# Approximate values from a learned model for real and hypothetical materials (not first-principles results)

ML-HSE06 hybrid DFT gives InCrF3 in C2/m a predicted electronic band gap of 1.62 eV.

ML-r2SCAN meta-GGA gives Ta3Tc/a-ZrO2 (remark: a learned potential made the glass; this method failed a lab check) an EWF of 3.96 eV.

ML-r2SCAN meta-GGA predicts that TaRh3/3C-SiC (110) has an interface energy E_int of 2.00 J/m^2.

ML-r2SCAN meta-GGA gives Cl6CsP in R-3m, No. 166 an ion-clamped dielectric constant (r²SCAN) of 3.05.

ML-r²SCAN+U gives ordered Na2Cd0.875Hg0.125NiF6 in P2_1/c, No. 14 an effective mass of holes of 5.9 mₑ.

ML-r2SCAN meta-GGA gives largely disordered Si/a-Al2O3, with 4.5 O/nm² at the interface (remark: a learned potential made the glass) an ideal work of separation with unrelaxed surfaces of 2.46 J/m^2.

ML-HSE06, on the structure from r²SCANh gives SrSb2O6 in Pnma a high-frequency dielectric constant (HSE06) of 3.53.

ML-r²SCAN+rVV10 predicts that C13H19AlBr2N2 in C2/c, No. 15 has an effective mass of holes of 7.6 mₑ.

an ML model of a dielectric-dependent hybrid + SOC gives a β-Al0.25In0.25Ga1.5O3/β-AlGaO3 heterostructure on β-Al0.5In0.25Ga1.25O3(010) (remark: this method failed a lab check) a VBM of β-Al0.25In0.25Ga1.5O3 relative to β-AlGaO3 of 0.01 eV.

ML-r²SCAN+rVV10 predicts that a-As29In28Se23Te20 (remark: a learned potential made the glass) has a volumetric mass density of 5.48 g cm⁻³.

ML-r²SCAN with HSE06's shift predicts that amorphous Hf52La23Ti13Fe12 oxide (remark: a learned potential made the glass; this method failed a lab check) has a predicted Tauc gap energy E_T of 4.36 eV.

ML-r²SCAN+rVV10 predicts that Br2HfI4Rb2 in I4/mmm, No. 139 has a predicted electronic band gap of 2.44 eV.